Estimates for ideal, clean interfaces

| crystal | theory | remark | ideal work of separation [J m⁻²] |
|---|---|---|---|
| orthorhombic Cu<sub>3</sub>Sn(100) on top of L10 MnPt(110) | estimated r2SCAN+rVV10 | - | 2.92 |
| hexagonal LaCu<sub>2</sub>(10-10) on top of orthorhombic Sc<sub>2</sub>Te<sub>3</sub>(001) | estimated r2SCAN+rVV10 | this method failed a lab check: work of separation | 1.45 |
| hexagonal HfB<sub>2</sub>(11-20) on top of monoclinic ZrTe<sub>3</sub>(001) | estimated r2SCAN+rVV10 | - | 1.26 |
| Pm-3m FeRh(100) on Cmce Ba5Sb4(100) | estimated r2SCAN+rVV10 | this method failed a lab check: work of separation | 1.89 |
| Fm-3m LaSb(100) on Fd-3m SrPd2(111) | estimated r2SCAN+rVV10 | - | 1.45 |
| CsCl-type ThTe(111) on top of orthorhombic Cu<sub>3</sub>Sn(100) | estimated r2SCAN+rVV10 | - | 2.24 |
| rhombohedral CuGaO<sub>2</sub>(01-12) on top of tetragonal AgGaS<sub>2</sub>(101) | estimated r2SCAN+rVV10 | - | 0.98 |
| cubic ScPt<sub>3</sub>(110) on top of fcc Pt(110) | estimated r2SCAN+rVV10 | - | 5.23 |
| tetragonal Sn(100) on top of trigonal Ni<sub>2</sub>In<sub>3</sub>(0001) | estimated r2SCAN+rVV10 | - | 1.46 |
| L12 NbIr<sub>3</sub>(100) on top of L12 ScRh<sub>3</sub>(111) | estimated r2SCAN+rVV10 | - | 5.19 |
| C15 HfMo<sub>2</sub>(111) on top of half-Heusler HoAuSn(110) | estimated r2SCAN+rVV10 | this method failed a lab check: work of separation | 3.37 |
| Pt(111) on top of N-terminated Ta<sub>2</sub>N(−12−11) (ε-Fe2N type) | estimated r2SCAN+rVV10 | this method has passed no lab check, and failed one on pairs that react | 4.21 |
| tetragonal CdSiAs<sub>2</sub>(110) on top of rhombohedral RbNdSe<sub>2</sub>(10-11) | estimated r2SCAN+rVV10 | - | 0.35 |
| C15 HfMo<sub>2</sub>(111) on top of bcc K(110) | estimated r2SCAN+rVV10 | - | 1.21 |
| P63/mmc Ti(0001) on Pm-3m MgAg(111) | estimated r2SCAN+rVV10 | - | 2.79 |
| β-Ag<sub>2</sub>MoO<sub>4</sub>(110) on top of orthorhombic NaAlF<sub>4</sub>(010) | estimated r2SCAN+rVV10 | - | 0.47 |
| F-43m NiMnSb(110) on Fd-3m YRh2(110) | estimated r2SCAN+rVV10 | - | 3.17 |
| cubic MgAu(111) on top of fcc Pd(111) | estimated r2SCAN+rVV10 | - | 3.09 |
| Fm-3m PtIn2(110) on Pm-3m TbHg(110) | estimated r2SCAN+rVV10 | - | 2.07 |
| Fm-3m ScSb(100) on Fm-3m Pd(111) | estimated r2SCAN+rVV10 | - | 2.91 |
| cubic MgAu(100) on top of orthorhombic BaAg<sub>2</sub>(011) | estimated r2SCAN+rVV10 | - | 1.58 |
| orthorhombic Ni<sub>3</sub>B(001) on top of β-W(100) | estimated r2SCAN+rVV10 | - | 5.67 |
| orthorhombic TiGe<sub>2</sub>(010) on top of orthorhombic P(010) | estimated r2SCAN+rVV10 | this method failed a lab check: work of separation | 0.6 |
| cubic Ca(100) on top of perovskite YScO<sub>3</sub>(001) | estimated r2SCAN+rVV10 | this method failed a lab check: work of separation | 1.27 |
| Fdd2 Au2O3(010) on P21/m Y2S3(10-1) | estimated r2SCAN+rVV10 | - | 1.7 |
| P2/c InNbO4(010) on P212121 ZnO2H2(101) | estimated r2SCAN+rVV10 | - | 0.96 |
| hexagonal Ti<sub>2</sub>InN(0001) on top of 1T-PdTe<sub>2</sub>(0001) | estimated r2SCAN+rVV10 | - | 3.06 |
| rhombohedral B<sub>13</sub>C<sub>2</sub>(01-12) on top of CsCl-type TlCl(100) | estimated r2SCAN+rVV10 | this method failed a lab check: work of separation | 0.75 |
| Ru(0001) on top of RuSi(110) (caesium chloride type) | estimated r2SCAN+rVV10 | this method has passed no lab check, and failed one on pairs that react | 4.81 |
| tetragonal CoGa<sub>3</sub>(100) on top of bcc Li(110) | estimated r2SCAN+rVV10 | - | 1.96 |
| trigonal Ta<sub>2</sub>C(01-11) on top of C15 NdPt<sub>2</sub>(110) | estimated r2SCAN+rVV10 | - | 3.47 |
| bcc Mo(100) on top of tetragonal FePt(101) | estimated r2SCAN+rVV10 | - | 4.24 |